Machine-learning estimates, not calculations

{"compound": "HfO2", "space_group": "Pca2_1", "system": "pair made of a molybdenum substitutional on hafnium and interstitial vanadium", "method": "ML-DFT-HSE06", "binding energy (positive if they attract) (Mo_Hf(+2) + vanadium_i(+2) → Mo_Hf–vanadium_i(+4)) [eV]": -0.34}